Surrogate-model predictions

According to estimated hybrid DFT (HSE06), an O–vacancy defect pair (O_i–Vac_Ga) in monoclinic Ga2O3 has a complex binding energy (> 0 is attractive) for Fermi level at the host's own trapped hole's level of 1.7 eV.
According to surrogate hybrid DFT (HSE06), a W–As defect pair (WGa–AsGa) in wurtzite GaN [P6_3mc] has a complex binding energy (> 0 is attractive) for (As_Ga–W_Ga) (q = 0) formed from As_Ga (q = 0) + W_Ga (q = 0) of 0.71 eV.
According to ML-estimated hybrid DFT (HSE06), a Sc–In defect pair (ScSi–InSi) in 4H-SiC [P6_3mc] has a complex binding energy (> 0 is attractive) for (In_Si–Sc_Si) (q = -1) formed from In_Si (q = -1) + Sc_Si (q = 0) of 0.08 eV.
At the ML-hybrid DFT (HSE06) level, Ba on Cd's site next to interstitial Cl in zinc-blende CdTe [F-43m] shows a complex binding energy (> 0 is attractive) for neutral defects of 0.25 eV.
At the surrogate hybrid DFT (HSE06) level, a H–Na defect pair (H_i–Na_Cu) in cuprite Cu2O shows a complex binding energy (> 0 is attractive) for Fermi level in the middle of the gap of 0.19 eV.
At the estimated hybrid DFT (HSE06) level, Ca on In's site next to N on O's site in bixbyite In2O3 [Ia-3] shows a complex binding energy (> 0 is attractive) for (Ca_In–N_O) (q = +1) formed from Ca_In (q = -1) + N_O (q = +2) of 1.37 eV.
According to estimated hybrid DFT (HSE06), a H–F defect pair (H_i–F_C) in cubic C [Fd-3m] has a complex binding energy (> 0 is attractive) for Fermi level at the conduction band minimum of 2.56 eV.
According to ML-hybrid DFT (HSE06), As on Ga's site next to Y on Ga's site in zinc-blende GaAs [F-43m] has a complex binding energy (> 0 is attractive) for (As_Ga–Y_Ga) (q = +2) formed from As_Ga (q = +2) + Y_Ga (q = 0) of 0.1 eV.